Estimates, from a fitted model

Table. ML-estimated E_g [electron volts].
Zn₀.₇Hg₀.₃Se is 1.34
Cs₄NaS₄ is 2.34
O₆Sc (space group No. 221) is 2.22
Rb3Li9P4S15.36Se0.64 is 3.37
CeV₀.₉₈B₀.₀₂O₄ is 1.90
SiNa2I6O18 is 4.22
BaNa₂O₄Si is 5.61
RuSi₀.₃Ge₀.₇ is 0.20
Sb₁.₉₆Ir₀.₀₄O₃ is 2.63
RbCeS3 is 2.24
Al₁.₉₂La₀.₀₈AsS₂ is 2.31
YHfBi3O8 is 3.11
Ba₅O₄Se is 3.33
InI₀.₁Cl₀.₉ is 2.28
Sr2.31Ba0.69Bi1.06N0.97O0.05 is 0.88
CrO₃Ta is 0.69
In0.062Sb0.9As0.1Ga0.938 is 0.63
LuNaSe₂ is 3.21
Ce0.04Nd0.96ClO is 4.64
Rb2TiBr0.54I5.46 is 0.89
Fe₃Hg₃Te₁₂Tl₄ is 0.50
AlAs₄GaIn₂ is 1.19
ZnGeIn₀.₈Al₀.₂N₃ is 2.48
Fe₂K₂O₁₀Ti₃ is 2.18
ClIn₂NdO₆Pb is 2.92
CeCsMgSe₃ (space group No. 63) is 2.52
SrLa2Si3O10 is 6.81
ZrS0.84Se1.16 is 1.37
As₂HoLi₃ is 1.02
Ga₂O₅Si (space group No. 15) is 6.32
KSbTe₂ (space group No. 166) is 0.61
Zr0.94Ti0.06O2 (space group Pbca) is 4.45